Estimates for ideal, clean interfaces

Pd(100) on top of PtF4(100) was studied in estimated r2SCAN+rVV10 (remark: this method failed a lab check: work of separation), where its work of separation equals 1.42 J/m². Within estimated r2SCAN+rVV10, P63/mmc Tb(10-11) on Fm-3m Co2FeAl(111) is found to have a work of separation of 3.97 J/m². PdHg(101) on top of Li3Sb(100) was studied in estimated r2SCAN+rVV10 (remark: this method failed a lab check: work of separation), where its work of separation equals 1.1 J/m². Na(110) on top of Li3Sb(110) was studied in estimated r2SCAN+rVV10 (remark: this method failed a lab check: work of separation), where its work of separation equals 0.59 J/m². cubic ZrO2(111) on top of PbSe(100) was studied in estimated r2SCAN+rVV10, where its work of separation equals 0.51 J/m². TiC(100) on top of BaZnOS(010) was studied in estimated r2SCAN+rVV10 (remark: this method failed a lab check: work of separation), where its work of separation equals 0.43 J/m². Fm-3m YSe(100) on P-6m2 MoP(10-11) was studied in estimated r2SCAN+rVV10, where its work of separation equals 2.4 J/m². Within estimated r2SCAN+rVV10, YSi(111) on top of SnS(100) (remark: this method failed a lab check: work of separation) is found to have a work of separation of 0.81 J/m². YP(100) on top of Ta2Si(101) was studied in estimated r2SCAN+rVV10, where its work of separation equals 2.31 J/m². Within estimated r2SCAN+rVV10, hexagonal Co(0001) on top of HfSiS(001) is found to have a work of separation of 1.69 J/m². Ru4Si3(010) on top of Cu(111) was studied in estimated r2SCAN+rVV10, where its work of separation equals 3.52 J/m². NbGe2(0001) on top of NiGe(001) was studied in estimated r2SCAN+rVV10, where its work of separation equals 2.35 J/m². P-3m1 La2O2Se(01-11) on I4/mmm Th2N2Te(102) was studied in estimated r2SCAN+rVV10, where its work of separation equals 0.78 J/m². Fe(110) in contact with CaF2(111) was studied in estimated r2SCAN+rVV10 (remark: this method failed a lab check: a work of adhesion's change between two substrates), where its work of separation equals 0.65 J/m². Li(110) in contact with NiGe(210) was studied in estimated r2SCAN+rVV10 (remark: this method has passed no lab check, and failed one on pairs that react), where its work of separation equals 2.11 J/m². I4/m Nb5Te4(100) on Cmcm ZrSi(010) was studied in estimated r2SCAN+rVV10, where its work of separation equals 0.89 J/m². Within estimated r2SCAN+rVV10, MgO2H2(0001) on top of K2Pt(111) is found to have a work of separation of 0.62 J/m². Within estimated r2SCAN+rVV10, I4/mmm In(101) on P63/mmc PtSn(10-10) is found to have a work of separation of 1.54 J/m². Fm-3m Li2Se(111) on Fm-3m Na2Se(111) was studied in estimated r2SCAN+rVV10, where its work of separation equals 0.35 J/m². Within estimated r2SCAN+rVV10, Ag(001) in contact with Si2N2O(110) (remark: this method failed its lab check) is found to have a work of separation of 1.18 J/m². Within estimated r2SCAN+rVV10, YPd3(111) on top of NiB(010) is found to have a work of separation of 2.91 J/m². FeB(001) on top of HoTl(110) was studied in estimated r2SCAN+rVV10, where its work of separation equals 3.01 J/m². Within estimated r2SCAN+rVV10, PaN(111) on top of ThSe(100) is found to have a work of separation of 1.95 J/m². Within estimated r2SCAN+rVV10, SrHfO3(010) on top of BaTe3(001) is found to have a work of separation of 0.46 J/m².